These calculated values have been blurred a little, so none is exact

approximate HSE06 hybrid DFT gives a nearest-neighbor Cl_O–V_O pair in Cu2O [Pn-3m] (remark: the host may rearrange around Cl_O(-1)) an Eb (isolated defects minus complex) for (Cl_O-V_O)⁻ formed from Cl_O⁻ + V_O⁰ of 0.59 eV.
approximate HSE06 hybrid DFT gives Si on Hf's site next to Si on Hf's site in HfO2 [Pca21] an Eb (isolated defects minus complex) for EF = Ev + Eg/2 of 0.77 eV.
approximate HSE06 hybrid DFT predicts that a nearest-neighbor Al_Zr–Ta_Zr pair in monoclinic ZrO2 has an Eb (isolated defects minus complex) for (Al_Zr-Ta_Zr)⁰ formed from Al_Zr⁻ + Ta_Zr⁺ of 0.33 eV.
approximate HSE06 hybrid DFT gives a nearest-neighbor C_Si–V_O pair in quartz (SiO2) [P3_221] (remark: some electrons of C_Si–v_O(-3) may be the host's own; C_Si–v_O(-3) may not be converged; some electrons of C_Si(-2) may be the host's own; the host may rearrange around C_Si(-2)) an Eb (isolated defects minus complex) for (C_Si-V_O)³⁻ formed from C_Si²⁻ + V_O⁻ of 1.76 eV.
approximate HSE06 hybrid DFT predicts that a nearest-neighbor C_O–Si_Al pair in alpha-Al2O3 (remark: C_O–Si_Al(+5) has rearranged away from the named sites; C_O–Si_Al(+5) may not be converged; the host may rearrange around C_O–Si_Al(+5); C_O(+4) may not be converged) has an Eb (isolated defects minus complex) for (C_O-Si_Al)⁵⁺ formed from C_O⁴⁺ + Si_Al⁺ of -0.86 eV.
approximate r2SCAN meta-GGA gives Sn migration by the interstitial mechanism in InP [F-43m] (zinc-blende, charge +2) a 3D migration barrier of 0.51 eV.
approximate HSE06 hybrid DFT gives N on S's site next to Se on S's site in 2H-MoS2 [P63/mmc] an Eb (isolated defects minus complex) for (N_S-Se_S)⁰ formed from N_S⁰ + Se_S⁰ of 0 eV.
approximate HSE06 hybrid DFT predicts that a nearest-neighbor N_O–Na_Zn pair in wurtzite ZnO (remark: a level of Na_Zn may be missing) has an Eb (isolated defects minus complex) for EF = Ev + Eg/2 of 0.52 eV.
approximate r2SCAN meta-GGA gives Mo diffusing interstitially in Ge [Fd-3m] (diamond-cubic, 1+ charge state, unpaired electrons: 1) (remark: The search reached its limit of time before it had tried every likely hop, so a lower path is likelier than usual; The program warned of excitonic_instability at the lowest form or on the highest hop, so an electronic state may not be the lowest; If the spin changes on the way, to 3 unpaired electrons, the barrier in r2SCAN could be as low as 0.68 eV; If the spin changes on the way, to 5 unpaired electrons, the barrier in r2SCAN in the smaller cell could be as low as 0.83 eV) a 3D migration barrier of 0.96 eV.
approximate r2SCAN meta-GGA predicts that Si diffusing interstitially in SnO [P4/nmm] (tetragonal, 2+ charge state) (remark: r2SCAN's barrier changed by +0.76 eV from the smaller supercell to the larger, so it may not be converged in the cell's size; The r2SCAN search in 216 sites also met a path whose top is at only about 1.3 eV) has a migration energy for two-dimensional diffusion in the (0 0 1) plane of 1.79 eV.
approximate HSE06 hybrid DFT gives a vacancy of Zn next to a vacancy of Zn in zinc-blende ZnS [F-43m] (remark: v_Zn–v_Zn(0) can rearrange into a lower defect; v_Zn–v_Zn can rearrange into a lower defect) an Eb (isolated defects minus complex) for neutral defects of 1.18 eV.
approximate HSE06 hybrid DFT gives a nearest-neighbor As_N–Li_Ga pair in α-GaN (remark: As_N–Li_Ga can rearrange into a lower defect) a trap level Et − Ev (0/+) of 1.5 eV.
approximate HSE06 hybrid DFT predicts that a nearest-neighbor N_O–V_O pair in hexagonal La2O3 [P-3m1] (remark: a level of N_O–v_O may be missing) has a trap depth Ec − Et (2-/-) of -0.18 eV.
approximate HSE06 hybrid DFT gives a nearest-neighbor As_Si–Ga_Si pair in zinc blende Si0.5Ge0.5 [F-43m] (compositionally ordered alloy) (remark: As_Si–Ga_Si(0) can rearrange into a lower defect) an Eb (isolated defects minus complex) for n-type limit, EF = Ec of 0.27 eV.
approximate r2SCAN meta-GGA predicts that vacancy-assisted diffusion of substitutional P on Si sites in SiC [F-43m] (3C, 1+ charge state) (remark: In r2SCAN the search met a form with two or more host atoms on other elements' sites, 3.4 eV under the path's top; The program warned of excitonic_instability at the lowest form or on the highest hop, so an electronic state may not be the lowest; At the highest saddle the closed shell isn't the lowest electronic state; If the spin changes on the way, to 2 unpaired electrons, the barrier in r2SCAN could be as low as 5.68 eV; If the spin changes on the way, to 2 unpaired electrons, the barrier in HSE06 could be as low as 6.40 eV) has a 3D migration barrier of 6.42 eV.
approximate HSE06 hybrid DFT gives a nearest-neighbor Al_B–Si_B pair in hexagonal BN an Eb (isolated defects minus complex) for (Al_B-Si_B)⁺ formed from Al_B⁰ + Si_B⁺ of 0.22 eV.
approximate HSE06 hybrid DFT predicts that Na diffusing interstitially in InGaZnO4 [P2/m] (ordered crystalline, 1+ charge state) has a migration energy barrier along the [0 1 0] direction of 0.74 eV.
approximate HSE06 hybrid DFT gives a nearest-neighbor Al_Si–Ti_Hf pair in HfSiO4 [I4_1/amd] an Eb (isolated defects minus complex) for p-type limit, EF = Ev of 0.23 eV.
approximate HSE06 hybrid DFT predicts that a Ga_Sb center in zinc blende GaSb (remark: Ga_Sb(0) may not be converged; Ga_Sb(-1) may not be converged) has a trap level Et − Ev (-/0) of 0.27 eV.
approximate HSE06 hybrid DFT gives a nearest-neighbor Li_Ga–Li_Ga pair in monoclinic Ga2O3 (remark: the host may rearrange around Li_Ga–Li_Ga(+1)) a trap level Et − Ev (0/+) of 1.34 eV.
approximate HSE06 hybrid DFT predicts that F on O's site next to Sr on Hf's site in HfZrO4 [Pc] (an ordered alloy) (remark: the host may rearrange around F_O–Sr_Hf(+1)) has a trap depth Ec − Et (-/+) of 4.26 eV.
approximate HSE06 hybrid DFT predicts that a nearest-neighbor H_i–H_i pair in bixbyite Sc2O3 has an Eb (isolated defects minus complex) for (H_i-H_i)²⁻ formed from H_i⁻ + H_i⁻ of -0.05 eV.
approximate HSE06 hybrid DFT predicts that a nearest-neighbor V_O–V_O pair in MgO [Fm-3m] has an Eb (isolated defects minus complex) for (V_O-V_O)⁴⁺ formed from V_O²⁺ + V_O²⁺ of -1.04 eV.
approximate HSE06 hybrid DFT gives a nearest-neighbor B_Al–Be_Al pair in wurtzite AlN an Eb (isolated defects minus complex) for neutral defects of 0.36 eV.
approximate HSE06 hybrid DFT predicts that Si diffusing interstitially in CdTe [F-43m] (zinc-blende, 2+ charge state) has a 3D migration barrier of 0.79 eV.
approximate HSE06 hybrid DFT gives a nearest-neighbor Hf_In–N_O pair in bixbyite In2O3 [Ia-3] an Eb (isolated defects minus complex) for (Hf_In-N_O)²⁺ formed from Hf_In⁺ + N_O⁺ of -0.32 eV.
approximate HSE06 hybrid DFT predicts that a nearest-neighbor F_O–Li_Be pair in alpha-BeO has an Eb (isolated defects minus complex) for neutral defects of 8.69 eV.
approximate HSE06 hybrid DFT gives a nearest-neighbor Sn_Si–Cu_i pair in diamond cubic Si an Eb (isolated defects minus complex) for (Sn_Si-Cu_i)⁺ formed from Sn_Si⁰ + Cu_i⁺ of -0.18 eV.
approximate HSE06 hybrid DFT gives a nearest-neighbor As_Ga–Te_As pair in cubic GaAs a trap level Et − Ev (0/+) of 1.55 eV.
approximate HSE06 hybrid DFT predicts that a nearest-neighbor F_O–Nb_Ti pair in anatase TiO2 has an Eb (isolated defects minus complex) for (F_O-Nb_Ti)²⁺ formed from F_O⁺ + Nb_Ti⁺ of -0.85 eV.
approximate HSE06 hybrid DFT gives a nearest-neighbor As_B–V_B pair in c-BAs a trap level Et − Ev (0/+) of 0.36 eV.
approximate HSE06 hybrid DFT predicts that a vacancy of O next to a vacancy of O in rutile SnO2 [P42/mnm] has an Eb (isolated defects minus complex) for neutral defects of 0.79 eV.